Machine-learning estimates, not calculations

hexagonal lanthana, As<sub>La</sub>–Li<sub>La</sub> center / surrogate HSE / binding energy (positive if they attract) (Fermi level at the conduction band's bottom): -0.58 eV
aluminum arsenide, migration of the vanadium interstitial, +2 charge state / ML-r²SCAN / migration barrier: 1.61 eV